formula & symmetry & system & method & remark & result \\
\hline
GaAlAs (Ga content 31.25%)–MgSSe (Se content 37.5%) heterointerface on a (110) InP substrate & - & - & ML-HSE06 + spin-orbit coupling & this method failed a lab check & electron barrier from the first layer into the second 0.12 eV \\
lead zinc selenide Pb$_2$ZnSe & Cmcm & (010) surface & ML-r2SCAN meta-GGA & - & work function 3.72 eV \\
arsenene monolayer in contact with Ru(11$\bar{2}$0) & - & - & ML-r²SCAN+rVV10 with HSE06 band edges & this method failed a lab check & electron barrier 1.05 eV \\
SiAsSe (2L) & - & - & ML-r²SCAN+rVV10 & this method failed a lab check & work of separation 0.262 J/m² \\
a-Hf0.67Si0.33OxNy (N/(N+O) = 0.48) & - & - & ML-r²SCAN+rVV10 & a learned potential made the glass & formation energy -2.48 eV/atom \\
LuS(100) deposited on Cu(100), coincidence cell 2 & - & - & ML-r²SCAN+rVV10 & this method failed a lab check & work of separation 1.91 J/m² \\
SnI$_2$ (2L) & - & - & ML-r²SCAN+rVV10 & this method failed a lab check & work of separation 0.186 J/m² \\
amorphous (Sc$_2$O$_3$)$_{0.417}$(Al$_2$O$_3$)$_{0.322}$(SiO$_2$)$_{0.261}$ & - & - & ML-HSE06 hybrid DFT & a learned potential made the glass & estimated gap with tail states 5.38 eV \\